Learned estimates of DFT results for materials that may not exist (not simulated directly)

Calculations on V2Pd3Cu2 in P-1 with ML-r2SCAN yield an estimated band gap E_g of 0.00 eV. Calculations on Y₆Hf₂As₈Pd₃ in P6₃/mmc, No. 194 with ML-r2SCAN yield an E_f of -1.38 eV atom⁻¹. Calculations on Sn11H8FN5O7 in P-1 with ML-r²SCAN+rVV10 yield an E_f of -0.83 eV atom⁻¹. With ML-r2SCAN, we obtain for Ca₂Ge₂Si in C2/m, No. 12 an E_f of -0.54 eV atom⁻¹.